Rough figures, taken from calculations and perturbed at random.

In this work, the three-dimensional diffusion barrier (upper limit) for Ni migration by the interstitial mechanism in GeO2 (P42/mnm, rutile, charge +2, unpaired electrons: 2) (remark: By the program's test, r2SCAN's top is a crossing of two electronic states, and not a smooth saddle) at the approximate DFT-r2SCAN level is 2.53 eV.
Turning to a phosphorene/PtSe2 van der Waals heterostructure, the approximate r2SCAN+rVV10 with HSE06 band edges CBO (top layer − the bottom layer) amounts to about 0.08 eV.
In approximate r2SCAN with HSE06 band edges, the hole Schottky barrier associated with CaCo deposited on amorphous HfO2 (remark: a learned potential made the glass; doubtful) is 4.93 eV.
Approximate DFT-HSE06 puts the E(solute at interface) − E(solute in bulk Si0.5Ge0.5) for substitutional N on Ge or Si sites at the Si0.5Ge0.5/Si(111) interface (sheet concentration of 1.95×10¹⁴ atoms/cm²) (remark: another sort of site lies lower; the alloy is an ordered stand-in) at -0.31 eV.
For the transition level ε(0/−1) measured from the VBM of the Li-Si pair (Li_Ga–Si_Ga) in monoclinic gallium oxide, approximate PBE0 yields about 1.7 eV.
Using approximate PBE0, we find that the complex binding energy (energy cost of separating the pair) for B_Si^× + P_Si^• -> (B_Si-P_Si)^• for the B-P pair (B_Si–P_Si) in disilicon dinitride oxide (Si2N2O) (Cmc2_1) is about 0.46 eV.
The approximate PBE0 prediction for the transition level ε(+3/0) measured from the VBM of N incorporated on the O sublattice in zinc oxide (ZnO) (remark: the host may rearrange around N_O(+3)) is 0.68 eV.
The entry for a GaS (0001)/Sr3As4 (010) stack records the approximate r2SCAN+rVV10 with HSE06 band edges VBO (film − the substrate) as -1.65 eV.
For reference, the approximate DFT-HSE06 transition level ε(+4/+3) measured from the VBM for F on C's site next to vanadium (V, which isn't a vacancy) on Si's site in 4H-SiC (P63mc) (remark: F_C–vanadium_Si(+4) may not be converged) is -0.5 eV.
Based on approximate DFT-r2SCAN, the VBO (In0.5Ga0.5P − GaAs) for the In0.5Ga0.5P/GaAs(001) heterojunction is estimated at about -0.43 eV.
Turning to the Pt-Li pair (Pt_Si–Li_i) in silicon (Si) (remark: at or just beyond a band edge in HSE06), the approximate DFT-r2SCAN transition level ε(+2/+1) measured from the VBM amounts to about -0.56 eV.
The approximate DFT-r2SCAN value of the W_sep (unrelaxed) for largely disordered Al3Ta deposited on amorphous HfO2, with 7 O/nm² at the interface (remark: a learned potential made the glass) is about 3.1 J/m^2.
